Surrogate-model predictions

GeO2 [P3121], B migration by the interstitial mechanism, α-quartz, charge +1 / ML-DFT-r2SCAN / migration barrier: 1.57 eV
o-hafnium oxide [Pca2$_1$, No. 29], F–N defect pair (F$_{O}$–N$_{i}$) / estimated DFT-HSE06 / association energy (isolated defects minus complex) for n-type limit, E$_F$ = E$_c$: 0.93 eV
rutile tin dioxide, As–Ca defect pair (As$_{Sn}$–Ca$_{Sn}$) / estimated DFT-HSE06 (remark: shallow levels aren't counted) / (+1/0) level relative to the valence band maximum: 0.57 eV
tetragonal tin monoxide [P4/nmm, No. 129], diffusion of interstitial Pt, q=0 / surrogate DFT-r2SCAN / migration barrier: 0.81 eV
tetragonal strontium titanate [I4/mcm, No. 140], In–Cr defect pair (In$_{Sr}$–Cr$_{i}$) / estimated DFT-HSE06 (remark: shallow levels aren't counted) / (+2/+1) level relative to the valence band maximum: 3.02 eV
4H-silicon carbide, As–Na defect pair (As$_{Si}$–Na$_{Si}$) / ML-DFT-HSE06 / association energy (isolated defects minus complex) for n-type limit, E$_F$ = E$_c$: 1.24 eV
wurtzite GaN [P63mc], vacancy of N next to interstitial Be / surrogate DFT-HSE06 / association energy (isolated defects minus complex) for (V$_{N}$-Be$_{i}$)$^{•}$ from V$_{N}$′ + Be$_{i}^{••}$: 2.68 eV
gallium antimonide (GaSb), diffusion of interstitial N, q=+1 / surrogate DFT-HSE06 / migration barrier: 0.86 eV
bixbyite indium oxide, vacancy–Fe defect pair (V$_{O}$–Fe$_{i}$) / ML-estimated DFT-HSE06 (remark: shallow levels aren't counted) / (+3/+2) level relative to the valence band maximum: 1.51 eV
2H-tungsten diselenide, Ca–Ta defect pair (Ca$_{W}$–Ta$_{W}$) / ML-predicted DFT-HSE06 (remark: shallow levels aren't counted) / (-3/-4) level relative to the valence band maximum: 1.44 eV
silicon (Si), vacancy–Ni defect pair (V$_{Si}$–Ni$_{i}$) / ML-DFT-HSE06 (remark: shallow levels aren't counted) / (-1/-2) level relative to the valence band maximum: 0.97 eV
m-zirconia, P–O defect pair (P$_{O}$–O$_{i}$) / surrogate DFT-HSE06 / association energy (isolated defects minus complex) for E$_F$ = E$_v$ + E$_g$/2: 4 eV
InGaZnO4 [P2/m], I on O's site next to Sc on Ga's site, an ordered alloy / estimated DFT-HSE06 / association energy (isolated defects minus complex) for (I$_{O}$-Sc$_{Ga}$)$^{•••}$ from I$_{O}^{•••}$ + Sc$_{Ga}^{×}$: 0.31 eV
aluminum nitride (AlN), Ga–Sn defect pair (Ga$_{Al}$–Sn$_{Al}$) / ML-predicted DFT-HSE06 / association energy (isolated defects minus complex) for p-type limit, E$_F$ = E$_v$: 0 eV
alpha-alumina [R-3c, No. 167], C–Se defect pair (C$_{O}$–Se$_{O}$) / ML-DFT-HSE06 (remark: shallow levels aren't counted) / (+6/+4) level relative to the valence band maximum: 0.85 eV
CuAu-I ordered InGaAs$_2$, C–Lu defect pair (C$_{Ga}$–Lu$_{Ga}$), modeled as an ordered alloy / ML-predicted DFT-HSE06 / association energy (isolated defects minus complex) for E$_F$ = E$_v$ + E$_g$/2: 0.27 eV